Ba3Y2O6 [I4/mmm], Pd on Y's site | an ML model of the study of a defect (r2SCAN, against HSE06's band edges, with one trapped carrier's self-interaction removed) (remark: further charges may be stable) | defect formation energy at mid-gap under the most favorable growth conditions 0.94 eV
ordered ScGa0.5Al0.5O3 [P21/c], interstitial Cu | an ML model of the study of a defect (r2SCAN, against HSE06's band edges) (remark: further charges may be stable) | defect formation energy at mid-gap under the most favorable growth conditions 5.36 eV